Surrogate-model predictions for known or invented materials

ML-r²SCAN on a learned potential's paths gives vacancy-mediated copper self-diffusion in MgCu2TeSe4 (No. 9) (ion charge: 1, path: the easiest) a migration energy ΔEm of 0.64 eV.
ML-r²SCAN on a learned potential's paths gives Ti migration by the vacancy mechanism in ScTiCo4 (F-43m) (path: the easiest) a migration energy ΔEm of 1.31 eV.
ML-r²SCAN on a learned potential's paths gives vacancy-mediated tungsten self-diffusion in MgWO4·H2O (No. 2) (ion charge: 3, path: the easiest) a migration energy ΔEm of 2.16 eV.
ML-HSE06 on a learned potential's paths gives vacancy-mediated calcium self-diffusion in C12H8CaN2O6 (No. 14) (ion charge: 3, path: the easiest) a migration energy ΔEm of 1.71 eV.
ML-r²SCAN on a learned potential's paths gives vacancy-mediated calcium self-diffusion in Ag2CaO4 (No. 88) (ion charge: 2, path: the easiest) a migration energy ΔEm of 1.82 eV.
ML-r²SCAN on a learned potential's paths gives interstitial titanium (Ti_i) diffusion in Ir2NbTi5 (No. 115) (path: the easiest) a migration energy ΔEm of 0.32 eV.
ML-HSE06 on a learned potential's paths gives vacancy-mediated fluorine self-diffusion in Sr5Sb3F (No. 140) (ion charge: -1, path: the easiest) a migration energy ΔEm of 2.14 eV.
ML-HSE06 on a learned potential's paths gives vacancy-mediated sulfur self-diffusion in C11H11ClN2O2S (No. 2) (ion charge: 2, path: the easiest) a migration energy ΔEm of 1.03 eV.
ML-HSE06 on a learned potential's paths gives interstitial mercury (Hg_i) diffusion in Hg3MgAs16 (No. 4) (ion charge: 3, path: the easiest) a migration energy ΔEm of 0.49 eV.
ML-r²SCAN on a learned potential's paths predicts that vacancy-mediated oxygen self-diffusion in C13H14OS (No. 2) (ion charge: -2, path: the easiest) has a migration energy ΔEm of 1.14 eV.
ML-r²SCAN on a learned potential's paths gives interstitial nitrogen (N_i) diffusion in NbSr2N3 (No. 36) (ion charge: 2, path: the easiest) a migration energy ΔEm of 1.12 eV.
ML-r²SCAN on a learned potential's paths predicts that interstitial gallium (Ga_i) diffusion in alpha-GaF3 (ion charge: 2, path: the easiest) has a migration energy ΔEm of 1.14 eV.
ML-HSE06 on a learned potential's paths predicts that interstitial calcium (Ca_i) diffusion in V4CaO11 (No. 182) (ion charge: 2, path: the easiest) has a migration energy ΔEm of 0.93 eV.
ML-HSE06 on a learned potential's paths gives O migration by the vacancy mechanism in La2Mn2O7 (Fd-3m) (charge: -2, path: the easiest) a migration energy ΔEm of 0.78 eV.
ML-HSE06 on a learned potential's paths gives O migration by the vacancy mechanism in C15H14O7 (P21) (charge: -2, path: the easiest) a migration energy ΔEm of 0.92 eV.
ML-HSE06 on a learned potential's paths predicts that vacancy-mediated gallium self-diffusion in BiGa32As8P23 (No. 111) (path: the easiest) has a migration energy ΔEm of 2.03 eV.